Estimates for ideal, clean interfaces

| Compound | Method | Remark | Result |
|---|---|---|---|
| NiAs(101̄1) on a MoB₂(011̄2) substrate | estimated r2SCAN+rVV10 | - | separation work 3.29 J/m² |
| WN(0001) on a Si(111) substrate | estimated r2SCAN+rVV10 | this method failed a lab check: work of separation | separation work 4.05 J/m² |
| fcc Co(111) on a Co₂B(211) substrate | estimated r2SCAN+rVV10 | - | separation work 4.66 J/m² |
| BaAg₅(101̄0) on a LiNbO₃(112̄0) substrate | estimated r2SCAN+rVV10 | this method failed a lab check: work of separation | separation work 1.08 J/m² |
| La(001)/TiAl-terminated Ti₃AlC(001) (antiperovskite type) | estimated r2SCAN+rVV10 | this method has passed no lab check, and failed one on pairs that react | ideal work of separation (W_sep) 1.99 J/m² |
| Fm-3m NaI(110) on Cmcm YBO3(100) | estimated r2SCAN+rVV10 | - | separation work 1.08 J/m² |
| CoAl(111) on a Tl₂PtCl₆(111) substrate | estimated r2SCAN+rVV10 | this method failed a lab check: work of separation | separation work 1.49 J/m² |
| Nb₃S₄(101̄0) on a Ge(111) substrate | estimated r2SCAN+rVV10 | this method failed a lab check: work of separation | separation work 1.48 J/m² |
| V₃Si(100) on a CaTi₂O₄(001) substrate | estimated r2SCAN+rVV10 | - | separation work 3.01 J/m² |
| Mo₂C(010) on a CoB(001) substrate | estimated r2SCAN+rVV10 | - | separation work 4.8 J/m² |
| Sr₃V₂O₈(0001) on a MnF₂(101) substrate | estimated r2SCAN+rVV10 | - | separation work 0.74 J/m² |
| NbSi₂(101̄1) on a SrZn₂P₂(0001) substrate | estimated r2SCAN+rVV10 | this method failed a lab check: work of separation | separation work 1.52 J/m² |
| NbAu₂(101̄0) on a W₅Si₃(101) substrate | estimated r2SCAN+rVV10 | - | separation work 5.22 J/m² |
| NaBr(110) on a Rh₂S₃(001) substrate | estimated r2SCAN+rVV10 | - | separation work 0.55 J/m² |
| Nb(110)/W-terminated WC(0001) (tungsten carbide type) | estimated r2SCAN+rVV10 | this method has passed no lab check, and failed one on pairs that react | ideal work of separation (W_sep) 5.16 J/m² |
| PdTe(101̄0) on a Cu₂CdSnS₄(001) substrate | estimated r2SCAN+rVV10 | this method failed a lab check: work of separation | separation work 0.41 J/m² |